Surrogate-model predictions for known or invented materials:

| formula | symmetry | case | theory | remark | result |
|---|---|---|---|---|---|
| ZnSb(010) deposited on Sc4C3(110) | - | - | ML-r2SCAN+rVV10 | this method failed a lab check | work of separation 2.03 J/m² |
| InSe(0001) [P-6m2] deposited on TiN(100) | - | - | ML-r2SCAN+rVV10 | this method failed a lab check | work of separation 0.57 J/m² |
| MgAu on a diamond(111) substrate | - | - | ML-r²SCAN | - | interface energy 3.67 J/m² |
| GeSbSe glass (atomic ratio Ge:Sb:Se = 29:27:44) | - | - | an ML model of a learned potential | - | density 5.06 g/cm³ |
| Ba2CoTeO6 | P21/c | - | ML-r2SCAN+U and HSE06 | - | static permittivity 16.4 |
| ErZn12 on ZnO(0001) | - | - | ML-r2SCAN with HSE06 band edges | this method failed a lab check; 4f levels left out | electron barrier -0.63 eV |
| crystalline MoZr/a-SiO2 interface | - | - | ML-r²SCAN | a learned potential made the glass | unrelaxed work of separation 2.93 J/m² |
| Mn3Tl6P37 | P21/m, monoclinic | - | ML-r²SCAN | - | energy of formation -0.11 eV/atom |
| Sm3ScCr3Mo12O51 | P1 | - | ML-r²SCAN | - | bulk modulus 28.5 GPa |
| largely disordered Ba3Tl/a-ZrO2 interface, with 4.5 O/nm² at the interface | - | - | ML-r²SCAN | a learned potential made the glass; this method failed a lab check | effective work function 3.47 eV |
| Zn(0001) on C(110) (diamond structure) | - | - | ML-r2SCAN+rVV10 with HSE06 band edges | - | electron barrier 4.01 eV |
| RbCu6O8 | Fm-3m, cubic | - | ML-r²SCAN | - | plasma frequency 1.20 eV |
| Mo2GaC(10-10)/cubic CdSe(110) interface | - | - | ML-r2SCAN+rVV10 with HSE06 band edges | this method failed a lab check | electron barrier -0.18 eV |
| BaSr2Si3P6 | I-42d, tetragonal | P_i | ML-HSE06 | further charges may be stable | transition level above valence band (0/-1) 0.96 eV |
| Mo3Ir on amorphous HfO2 with 4.5 O/nm² between them | - | - | ML-r²SCAN | a learned potential made the glass | unrelaxed work of separation 3.16 J/m² |
| glassy TiLa (atomic ratio Ti:La = 89:11) | - | - | ML-r²SCAN | a learned potential made the glass | formation energy 0.18 eV/atom |
| P4O7S | P-1 | (01-1) surface | ML-r2SCAN+D4 | - | ionization energy 6.97 eV |
| Zr3Al3C5 | P63/mmc | neutral Al vacancy, Al-rich | ML-r²SCAN | - | defect formation energy 3.11 eV |
| Hf(0001)/monolayer SnS2 contact | - | - | ML-r2SCAN+rVV10 | - | unrelaxed work of separation 8.51 J/m² |
| ScInWN4 | P3m1 | - | ML-r²SCAN | - | static permittivity 16.8 |
| Zr2Ni on In2AsP(110) | - | - | ML-r²SCAN | - | interface energy -0.87 J/m² |
| Cs4La2CrAs2PdO14 | C2/m, monoclinic | - | ML-r²SCAN | - | hole mass 14.7 m_e |
| CaY2Po4 | C2/m | - | ML-r2SCAN+rVV10 | - | predicted band gap 0.99 eV |
| Ho5Nb5InIr3 | Cmmm, orthorhombic | indium–niobium anti-site defect pair, charge: 0 | ML-r²SCAN | - | energy to exchange two nearby atoms 0.70 eV |